crystal; space group; method; predicted bandgap energy [eV]
Ni(BrO4)2·6H2O; P-3, No. 147; ML-HSE; 5.04